# Learned estimates of DFT results for possibly hypothetical materials

At the ML-r²SCAN+rVV10 level, non-crystalline Hf0.57Y0.43O1.127N0.438 (remark: a learned potential made the glass) shows an E_form of -3.2 eV/atom. At the ML-r²SCAN+rVV10 level, amorphous Cu88B12 oxynitride with 28% N (remark: a learned potential made the glass) shows an E_form of -0.8 eV/atom. At the ML-r²SCAN+rVV10 level, non-crystalline 64.2GeO2-25.8Ga2O3-10.1WO3 (mol%) (remark: a learned potential made the glass) shows an E_form of -1.8 eV/atom. At the ML-r2SCAN level, a-Co82P15Sc3 (remark: a learned potential made the glass) shows an E_form of -0.1 eV/atom. According to ML-r²SCAN+rVV10, non-crystalline Al0.65Y0.24Hf0.11O1.055N0.333 (remark: a learned potential made the glass) has an E_form of -2.9 eV/atom. According to ML-r²SCAN+rVV10, non-crystalline 39.6P2O5-40.5La2O3-19.8TiO2 (mol%) (remark: a learned potential made the glass) has an E_form of -3.2 eV/atom. According to ML-r²SCAN+rVV10, non-crystalline 40.9Al2O3-42.5SiO2-12.6B2O3-3.9La2O3 (mol%) (remark: a learned potential made the glass) has an E_form of -3.1 eV/atom. At the ML-r²SCAN+rVV10 level, amorphous Si76Y24 oxynitride with 42% N (remark: a learned potential made the glass) shows an E_form of -2.3 eV/atom. At the ML-r²SCAN+rVV10 level, non-crystalline P12Se69Te19 (remark: a learned potential made the glass) shows an E_form of 0.1 eV/atom. At the ML-r2SCAN level, a-Co63Ta25P12 (remark: a learned potential made the glass) shows an E_form of -0.1 eV/atom. According to ML-r²SCAN+rVV10, non-crystalline Mo23Si77 (remark: a learned potential made the glass) has an E_form of 0.1 eV/atom. At the ML-r²SCAN+rVV10 level, amorphous La77Ti16Y7 oxide (remark: a learned potential made the glass) shows an E_form of -3.7 eV/atom. At the ML-r²SCAN+rVV10 level, amorphous Mo25As7Se68 (remark: a learned potential made the glass) shows an E_form of -0.4 eV/atom. At the ML-r²SCAN+rVV10 level, non-crystalline 58ZnO-30GeO2-7HfO2-5SnO2 (mol%) (remark: a learned potential made the glass) shows an E_form of -1.8 eV/atom. According to ML-r²SCAN+rVV10, amorphous Zr at 2.484 g/cm³ (remark: a learned potential made the glass) has an E_form of 0.2 eV/atom. According to ML-r²SCAN+rVV10, amorphous W55Te45 (remark: a learned potential made the glass) has an E_form of 0.2 eV/atom.